# Approximate values from a learned model for known or invented materials (not simulated directly)

When non-crystalline GaAsSbTe (atomic ratio Ga:As:Sb:Te = 6:22:24:48) is calculated with ML-DFT-r2SCAN (remark: a learned potential made the glass), the static relative permittivity ε<sub>r</sub> is 34.0.